## (310)-oriented La$_3$Mg$_4$ScAg$_4$P$_8$ surface (space group Cmc2$_1$, no. 36), from the bulk band edges
ML-DFT (r2SCAN) results
E$_{vac}$ − E$_{VBM}$: 4.12 eV

## RuGe (space group P213)
ML-DFT (r2SCAN) results
direction-averaged phonon thermal conductivity of the isotopically pure crystal at 300 K from the Boltzmann transport equation with r2SCAN: 9.7 W m⁻¹ K⁻¹

## FrLiMnS$_2$ (space group I$\bar{4}$m2, no. 119)
ML-r2SCAN+rVV10 results
hole effective mass: 2.66 mₑ

## SrPr$_2$In$_{12}$Ni$_9$ (space group P$\bar{6}$2m, no. 189)
ML-vdW-DF3-opt2 results
remark: 4f levels left out
estimated E$_{gap}$: 0.00 eV

## Ba$_{0.5}$Sr$_{0.5}$HfO$_3$/CaZr$_{0.75}$Sn$_{0.25}$O$_3$ interface, strained to Ba$_{0.5}$Sr$_{0.5}$HfO$_3$ (001)
an ML model of a dielectric-dependent hybrid with spin–orbit coupling results
remark: this method failed a lab check
VBM of the first layer relative to the second layer: 0.03 eV

## P63/mmc Tb(10-11) on P63/mmc MoS2(0001)
ML-r2SCAN+rVV10 with HSE06 band edges results
remark: this method failed a lab check; 4f levels left out
n-type Schottky barrier: 0.55 eV

## orthorhombic BaMgF$_4$(010) with an orthorhombic Hf$_3$AlN(001) overlayer
ML-r2SCAN+rVV10 with HSE06 band edges results
remark: this method failed a lab check
n-type Schottky barrier: 1.71 eV

## AgSrSeO$_6$ (space group P4$_2$nm, no. 102)
ML-r2SCAN+U and HSE06 results
ε$_∞$: 4.93